amorphous Fe0.54Y0.33Ta0.13 | ML-r²SCAN (remark: a learned potential made the glass) | ΔEf: 0.2 eV/atom
amorphous Zr0.46Ge0.25W0.26Ga0.03O2.25 | ML-r2SCAN+rVV10 (remark: a learned potential made the glass) | ΔEf: -2.7 eV/atom
amorphous Se0.45S0.32Ga0.23 | ML-r2SCAN+rVV10 (remark: a learned potential made the glass) | ΔEf: -0.3 eV/atom
amorphous Te$_{19.2}$Hf$_{9.6}$B$_{5.5}$O$_{65.8}$ | ML-r2SCAN+rVV10 (remark: a learned potential made the glass) | ΔEf: -2.0 eV/atom
amorphous Zn62As38 oxide | ML-r2SCAN+rVV10 (remark: a learned potential made the glass) | ΔEf: -1.7 eV/atom
SiC:H glass (37 at.% Si, 47 at.% C and 16 at.% H, density 2.383 g/cm³) | ML-r2SCAN+rVV10 (remark: a learned potential made the glass) | ΔEf: 0.2 eV/atom
amorphous Hf-Zr-O (cation ratio Hf:Zr = 96:4) | ML-r2SCAN+rVV10 (remark: a learned potential made the glass) | ΔEf: -3.7 eV/atom
amorphous Na56Si44 | ML-r²SCAN (remark: a learned potential made the glass) | ΔEf: -0.1 eV/atom
amorphous Ta0.53Mo0.37Sc0.1 | ML-r²SCAN (remark: a learned potential made the glass) | ΔEf: 0.2 eV/atom
amorphous Sn34Si32Se34 | ML-r2SCAN+rVV10 (remark: a learned potential made the glass) | ΔEf: -0.1 eV/atom
amorphous Si57Co24Sc12La7 oxide | ML-r2SCAN+rVV10 (remark: a learned potential made the glass) | ΔEf: -2.9 eV/atom
amorphous Hf83Y17 oxide | ML-r2SCAN+rVV10 (remark: a learned potential made the glass) | ΔEf: -3.8 eV/atom
amorphous Ni65Zn35 oxynitride with 75% N | ML-r2SCAN+rVV10 (remark: a learned potential made the glass) | ΔEf: -0.1 eV/atom
amorphous Te0.42Se0.27Ge0.24Sn0.07 | ML-r2SCAN+rVV10 (remark: a learned potential made the glass) | ΔEf: -0.1 eV/atom
amorphous titanium-hydrogen (80 at.% Ti and 20 at.% H, 2.630 g/cc) | ML-r2SCAN+rVV10 (remark: a learned potential made the glass) | ΔEf: 0.1 eV/atom
amorphous Co0.7B0.13Y0.09Si0.08 | ML-r²SCAN (remark: a learned potential made the glass) | ΔEf: -0.1 eV/atom
SiC:H glass (5 at.% Si, 67 at.% C and 28 at.% H, density 2.226 g/cm³) | ML-r2SCAN+rVV10 (remark: a learned potential made the glass) | ΔEf: 0.3 eV/atom
amorphous Zn61Y15Si14Mg10 oxide | ML-r2SCAN+rVV10 (remark: a learned potential made the glass) | ΔEf: -2.3 eV/atom
amorphous Ta0.84Sr0.16Ox | ML-r2SCAN+rVV10 (remark: a learned potential made the glass) | ΔEf: -3.1 eV/atom
amorphous Si0.63La0.32Te0.05O1.84 | ML-r2SCAN+rVV10 (remark: a learned potential made the glass) | ΔEf: -3.2 eV/atom
amorphous Zr0.57Co0.36B0.07 | ML-r²SCAN (remark: a learned potential made the glass) | ΔEf: -0.1 eV/atom
amorphous Si0.76Al0.2B0.04Ox | ML-r2SCAN+rVV10 (remark: a learned potential made the glass) | ΔEf: -3.0 eV/atom
amorphous Zn0.61W0.19Ge0.13Si0.07O1.58 | ML-r2SCAN+rVV10 (remark: a learned potential made the glass) | ΔEf: -1.9 eV/atom
amorphous TiHfZrOx (Ti:Hf:Zr = 40:38:22) | ML-r2SCAN+rVV10 (remark: a learned potential made the glass) | ΔEf: -3.6 eV/atom